{"compound": "Sr2Cu6As5", "space_group": "No. 160", "method": "ML-r2SCAN meta-GGA", "αV/3 at 300 K [×10⁻⁶ K⁻¹]": 17.9}
{"compound": "BaNiPu2N4", "space_group": "No. 1", "method": "ML-r2SCAN meta-GGA", "αV/3 at 300 K [×10⁻⁶ K⁻¹]": 9.7}
{"compound": "Nb4ZnC2N", "space_group": "No. 166", "method": "ML-r²SCAN, quasi-harmonic to first order", "r2SCAN-calculated average linear thermal expansivity at T = 300 K [×10⁻⁶ K⁻¹]": 6.9}
{"compound": "KCr3Te3", "space_group": "No. 176", "method": "ML-r2SCAN meta-GGA", "αV/3 at 300 K [×10⁻⁶ K⁻¹]": 22.7}
{"compound": "Al6ZnSiOs4", "space_group": "No. 107", "method": "ML-r²SCAN, quasi-harmonic to first order", "r2SCAN-calculated average linear thermal expansivity at T = 300 K [×10⁻⁶ K⁻¹]": 7.0}
{"compound": "LaNbN2", "space_group": "Pnma", "method": "ML-r2SCAN meta-GGA", "αV/3 at 300 K [×10⁻⁶ K⁻¹]": 7.2}
{"compound": "Sr3GaGe3", "space_group": "No. 44", "method": "ML-r2SCAN meta-GGA", "αV/3 at 300 K [×10⁻⁶ K⁻¹]": 16.3}
{"compound": "Na4Sn", "space_group": "No. 166", "method": "ML-r²SCAN, quasi-harmonic to first order", "r2SCAN-calculated average linear thermal expansivity at T = 300 K [×10⁻⁶ K⁻¹]": 38.3}